Properties predicted by machine learning for real and hypothetical materials:

## LiInMo$_{2}$O$_{8}$ (lithium indium molybdate) in C2/c, oxygen self-interstitial (O$_\text{i}$)
ML-r2SCAN with HSE06 band edges results
remark: further charges may be stable
transition level ε(0/-) measured from the VBM: 2.9 eV

## BeN$_{2}$Zr in Cm, vacancy on the nitrogen sublattice (V$_\text{N}$)
ML-HSE06 results
remark: further charges may be stable
transition level ε(0/-) measured from the VBM: 2.8 eV

## Ag$_{3}$Br$_{2}$F$_{12}$Fe$_{3}$Ir$_{2}$Te$_{2}$ in C2, hydrogen at an interstitial site (H$_\text{i}$)
ML-r2SCAN with HSE06 band edges results
remark: further charges may be stable
transition level ε(0/-) measured from the VBM: 1.3 eV

## In2MoO4(TeO3)2 in P21/c, Ti on O's site
ML-DD-RSH-CAM results
remark: further charges may be stable
transition level ε(0/-) measured from the VBM: 3.7 eV

## SbSiTe3 in R-3, As on Te's site
ML-HSE06 results
remark: further charges may be stable
transition level ε(0/-) measured from the VBM: 0.0 eV

## PdP$_{2}$ (palladium diphosphide) in C2/c, vacancy on the palladium sublattice (V$_\text{Pd}$)
ML-r2SCAN with HSE06 band edges results
remark: further charges may be stable
transition level ε(0/-) measured from the VBM: 0.2 eV

## Ba$_{3}$O$_{6}$PtZn in R$\bar{3}$c, nitrogen on the oxygen site (N$_\text{O}$)
ML-r2SCAN with HSE06 band edges results
remark: further charges may be stable
transition level ε(0/-) measured from the VBM: 1.9 eV

## AsMgPSn in I2$_{1}$2$_{1}$2$_{1}$, cobalt on the tin site (Co$_\text{Sn}$)
ML-r2SCAN+rVV10 with HSE06 band edges results
remark: further charges may be stable
transition level ε(0/-) measured from the VBM: 0.7 eV